Estimates, from a fitted model

compound | ML-estimated high-frequency dielectric constant
ZnCu2Sn0.29Ge0.71S4: 7.0
KIC$_3$Cl$_9$: 3.1
Si2OsO6: 3.8
PbSi$_{0.12}$Ti$_{0.88}$O$_3$: 5.7
Sc$_{0.092}$Fe$_{0.828}$O: 5.8
Eu$_3$AlF$_{12}$: 2.3
Mg$_{1.2}$Ni$_{0.8}$SiO$_4$: 3.0
P4/nmm NdMnPS: 10
PbSiTeO6: 4.0
Cr2ZnSn3S7: 11
Ho$_2$Sn$_5$O$_{13}$: 3.9
RbBi$_5$S$_8$: 11
Pb3MnNb2O9: 6.0
NaFe$_2$O$_5$: 5.9
Al$_{0.23}$Si$_{0.002}$In$_{0.018}$Ga$_{0.75}$N: 4.8
La$_2$V$_4$O$_{13}$: 4.0